Output of a DFT surrogate for known or invented materials (not simulated directly):

[ML-r²SCANh] InTh3N5 (P4/ncc): optical permittivity ε_opt = 7.37
[ML-hybrid DFT (HSE06)] Ba3Li6Cr4O14 (P-1): optical permittivity ε_opt = 3.85
[ML-hybrid DFT (HSE06)] Cu3GeAs2O8 (Cccm): optical permittivity ε_opt = 3.84
[ML-DFT (r2SCAN)] Sr4SnGeTe8 (Fddd): ion-clamped dielectric constant (r²SCAN) = 8.1